crystal & space group & theory & r2SCAN gap without the coupling [eV] \\
\hline
triclinic Bi$_3$Ce$_2$Sb$_3$Se$_{12}$ & P$\bar{1}$ & ML-r2SCAN meta-GGA & 0.43 \\
orthorhombic yttrium oxyfluoride & Pmmn & ML-r2SCAN meta-GGA & 5.49 \\
LiCrGeS3 & P21/m & ML-r2SCAN meta-GGA & 0.88 \\
orthorhombic MgCs$_2$ClBr$_3$ & Immm & ML-r2SCAN meta-GGA & 4.88 \\